Please note that all values here are machine-learned estimates of the indicated method's results, not actual calculations or measurements. Some random noise has been added.

The table lists the surrogate r2SCAN+rVV10 work of separation after relaxation for the interface between Pb(111) and Al-terminated 211 MAX-type Ti2AlC(0001) containing sulfur at an areal density of 12.4 nm^-2 (remark: this method has passed no lab check, and failed one on pairs that react) as 0.7 J/m2.
Checked the surrogate DFT-r2SCAN relaxed work of separation (cost per unit area of detaching the film, with the impurity on the more favourable face) for Cd(0001)/rock salt-type HfC(001) with an amount of aluminum equivalent to 0.87 ML between film and substrate (remark: not checked against measurements) and got about 1.23 J/m2.
For an overlayer of TiN(001) on Ti-terminated 312 MAX-type Ti3AlC2(0001) with 2.1e14 hydrogen atoms per square centimetre at the buried interface (remark: this method has passed no lab check, and failed one on pairs that react), surrogate r2SCAN+rVV10 gives the impurity-modified work of separation as 2.45 J/m2.
The surrogate r2SCAN+rVV10 data give the impurity-modified work of separation for a film of TiN(001) on rhombohedral perovskite-type LaAlO3(11-20) with 7.4e14 chlorine atoms per square centimetre at the interface (remark: this method failed a lab check: a work of adhesion's change between two substrates) as about 0.6 J/m2.
Question: For S-terminated 211 MAX-type Ti2SC(0001) coated with Sb(0001), with 7.5 magnesium atoms per square nanometre at the boundary (remark: this method has passed no lab check, and failed one on pairs that react), what is the relaxed work of separation (cost per unit area of detaching the film, with the impurity on the more favourable face) in surrogate r2SCAN+rVV10? Answer: 1.5 J/m2.
